Machine-learning estimates, not calculations

At the ML-predicted r2SCAN+rVV10 level, Pm-3m TmTl(100) on Pm-3m TiRe(100) shows an interfacial work of separation of 3.69 J/m². According to ML-predicted r2SCAN+rVV10, the Fd-3m Si(111)/I-42m Ag2BaGeS4(100) interface has an interfacial work of separation of 1.52 J/m². At the ML-predicted r2SCAN+rVV10 level, F-43m AlP(100) on Pnma Bi2S3(100) shows an interfacial work of separation of 0.65 J/m². According to ML-predicted r2SCAN+rVV10, P6/mmm ThNi2(0001) on P213 RuGe(100) (remark: this method failed a lab check: work of separation) has an interfacial work of separation of 3.64 J/m². According to ML-predicted r2SCAN+rVV10, the P-6m2 MoP(10-10)/P6_3/mmc Tc(0001) interface has an interfacial work of separation of 4.48 J/m². At the ML-predicted r2SCAN+rVV10 level, the Cmcm ScGe(010)/P6_3/mmc Co(0001) interface shows an interfacial work of separation of 2.74 J/m². According to ML-predicted r2SCAN+rVV10, the Pmmn Cu3Al(100)/R-3m CsICl2(01-12) interface (remark: this method failed a lab check: work of separation) has an interfacial work of separation of 0.87 J/m². At the ML-predicted r2SCAN+rVV10 level, the interface between Os(0001) and LiCl(110) (rock salt type) (remark: this method failed a lab check: a work of adhesion's change between two substrates) shows an interfacial work of separation of 0.66 J/m². At the ML-predicted r2SCAN+rVV10 level, Cmcm Zr3AlN(001) on I4/mmm Bi2O2Se(101) (remark: this method failed a lab check: work of separation) shows an interfacial work of separation of 2.48 J/m². According to ML-predicted r2SCAN+rVV10, the Pbam Ru5Si3(010)/Cmcm SrSn(001) interface has an interfacial work of separation of 1.97 J/m². At the ML-predicted r2SCAN+rVV10 level, the C2/m CuAl(10-1)/P6_3/mmc Re(10-11) interface shows an interfacial work of separation of 4.17 J/m². According to ML-predicted r2SCAN+rVV10, the Fd-3m SrPd2(111)/Pm-3m BaNbO3(100) interface has an interfacial work of separation of 1.42 J/m². At the ML-predicted r2SCAN+rVV10 level, the Im-3m Li(100)/P6_3/mmc Re(10-10) interface shows an interfacial work of separation of 2.71 J/m². At the ML-predicted r2SCAN+rVV10 level, the Fm-3m Co2MnGe(100)/R-3m NaTmS2(10-14) interface (remark: this method failed a lab check: work of separation) shows an interfacial work of separation of 1.86 J/m². At the ML-predicted r2SCAN+rVV10 level, the Fm-3m RbCl(110)/Pnnm InS(100) interface shows an interfacial work of separation of 0.23 J/m². At the ML-predicted r2SCAN+rVV10 level, the Pm-3m HoHg(110)/R-3m Ge4As2Te7(0001) interface (remark: this method failed a lab check: work of separation) shows an interfacial work of separation of 1.46 J/m².